Estimates from a network trained on simulations for materials that may not exist

[ML-HSE06] Ca3Ta2O8 in C2/c, no. 15: estimated bandgap = 5.97 eV
[ML-r²SCAN+rVV10] Rb2In2HgPd4 in Pma2, no. 28, V_Hg⁰ defect, Hg-rich: ΔE_f = 1.30 eV
[ML-r²SCAN with HSE06 band edges] Rh2P on BAs(001) (remark: this method failed a lab check): electron injection barrier = 1.39 eV
[ML-r2SCAN] Ta2NbIr in P4/mmm, no. 123: ω_p = 5.07 eV
[ML-r2SCAN] amorphous 53.6B2O3–19.6Al2O3–21.4SiO2–5.4Y2O3 (mol%) (remark: a learned potential made the glass): zero-frequency dielectric constant = 5.09
[ML-HSE06] BaGa(BO3)F2 in P63/m, no. 176, S_F defect (remark: further charges may be stable): trap level E_t − E_v (+1/0) = 2.42 eV
[ML-r2SCAN] amorphous SiO2/HfO2 gate stack with 50% Ga–50% Sr oxide dipole layer (remark: a learned potential made the glass; this method failed a lab check; the HfO2 is largely crystalline): ΔV_th = -0.619 V
[ML-r2SCAN] TlPbPO6 in C2: conduction-band effective mass = 0.29 m0
[ML-HSE06+SOC] AlAs0.0625Sb0.9375/InSb on In0.375Al0.625Sb(110) (remark: this method failed a lab check): valence band discontinuity ΔE_v (positive if higher in AlAs0.0625Sb0.9375) = -0.58 eV
[ML-DD-RSH-CAM] RuP3 in P-1, no. 2, V_P defect (remark: further charges may be stable): trap level E_t − E_v (0/-1) = 1.13 eV
[ML-r²SCAN+rVV10] amorphous Ti15Te36S49 (remark: a learned potential made the glass): modulus of elasticity = 23.6 GPa
[ML-r2SCAN] RbCsTa2O6 in I-42m, no. 121: ε_elec from r2SCAN = 3.53